Machine-learning estimates for known or invented materials.

At the ML-r2SCAN+rVV10 level, cubic scandium antimonide (100) on top of fcc gold (111) (remark: this method failed a lab check) shows a work per unit area to separate the interface into two free surfaces of 1.61 J/m2.
At the ML-r2SCAN+rVV10 level, hexagonal magnesium (0001) on top of orthorhombic GeAsSe (001) (remark: this method failed a lab check) shows a work per unit area to separate the interface into two free surfaces of 0.65 J/m2.
At the ML-r2SCAN+rVV10 level, tantalum nitride (11-20) (P-62m) on top of cubic PtAl (100) (remark: this method failed a lab check) shows a work per unit area to separate the interface into two free surfaces of 1.95 J/m2.
At the ML-r2SCAN+rVV10 level, rock-salt lanthanum bismuthide (100) on top of CsCl-type TmTl (110) (remark: this method failed a lab check) shows a work per unit area to separate the interface into two free surfaces of 1.22 J/m2.
At the ML-r2SCAN+rVV10 level, zircon-type hafnium silicate (100) on top of orthorhombic YCuS2 (100) (remark: this method failed a lab check) shows a work per unit area to separate the interface into two free surfaces of 0.96 J/m2.
At the ML-r2SCAN+rVV10 level, orthorhombic BaSiN2 (010) on top of β-SiB3 (110), fit 2 (remark: this method failed a lab check) shows a work per unit area to separate the interface into two free surfaces of 1.15 J/m2.
According to ML-r2SCAN+rVV10, NiAs-type rhodium monotelluride (10-10) on top of cubic potassium zinc fluoride (100) (remark: this method failed a lab check) has a work per unit area to separate the interface into two free surfaces of 0.40 J/m2.
At the ML-r2SCAN+rVV10 level, P63/mmc C(0001) on Pm-3m TiRe(110) (remark: this method failed a lab check) shows a work per unit area to separate the interface into two free surfaces of 1.23 J/m2.
At the ML-r2SCAN+rVV10 level, orthorhombic distrontium germanide (100) on top of tetragonal titanium trialuminide (101) (remark: this method failed a lab check) shows a work per unit area to separate the interface into two free surfaces of 1.63 J/m2.
According to ML-r2SCAN+rVV10, β′-NbRu (101) on top of tetragonal Zr5Te4 (110) (remark: this method failed a lab check) has a work per unit area to separate the interface into two free surfaces of 2.20 J/m2.
At the ML-r2SCAN+rVV10 level, cubic Ni3Ge (111) on top of cubic PdCu3 (111) (remark: this method failed a lab check) shows a work per unit area to separate the interface into two free surfaces of 3.67 J/m2.
At the ML-r2SCAN+rVV10 level, monoclinic zirconium triselenide (001) on top of cubic Pd16S7 (110) (remark: this method failed a lab check) shows a work per unit area to separate the interface into two free surfaces of 1.13 J/m2.
At the ML-r2SCAN+rVV10 level, F-43m AlAs(110) on Im-3m W(110), fit 4 (remark: this method failed a lab check) shows a work per unit area to separate the interface into two free surfaces of 2.79 J/m2.
At the ML-r2SCAN+rVV10 level, orthorhombic lanthanum gallate (100) on top of tetragonal copper gallium diselenide (110) (remark: this method failed a lab check) shows a work per unit area to separate the interface into two free surfaces of 1.25 J/m2.
At the ML-r2SCAN+rVV10 level, monoclinic manganese phosphorus trisulfide (001) on top of monoclinic zirconia (11-1) (remark: this method failed a lab check) shows a work per unit area to separate the interface into two free surfaces of 0.37 J/m2.
According to ML-r2SCAN+rVV10, tetragonal niobium phosphide (101) on top of tetragonal SrCu2O2 (100) (remark: this method failed a lab check) has a work per unit area to separate the interface into two free surfaces of 1.84 J/m2.